# Approximate values from a learned model for known or invented materials (not first-principles results)

## In<sub>x</sub>Ga<sub>1−x</sub>As (x = 0.5)–AlP<sub>1−x</sub>As<sub>x</sub> (x = 0.375) heterointerface, coherently strained to (001)-oriented In<sub>0.6875</sub>Al<sub>0.3125</sub>P
ML-HSE06+SOC results
remark: this method failed a lab check
CBO (AlP<sub>0.625</sub>As<sub>0.375</sub> relative to In<sub>0.5</sub>Ga<sub>0.5</sub>As): 0.23 eV

## NbO(100)/SrO(100) Schottky contact
ML-r2SCAN+rVV10 with HSE06 band edges results
remark: this method failed a lab check
barrier height Φ<sub>Bn</sub>: 0.58 eV

## ZnGaAsS (R3m), Li at the Zn position (LiZn)
ML-HSE results
remark: further charges may be stable
(−/0) thermodynamic transition level above the valence band edge: 0.03 eV

## ordered Cs<sub>0.5</sub>Rb<sub>0.5</sub>SmS<sub>2</sub> (I4mm)
ML-r2SCAN+rVV10 results
remark: without LO-TO splitting
ω<sub>max</sub>(Γ): 287 cm⁻¹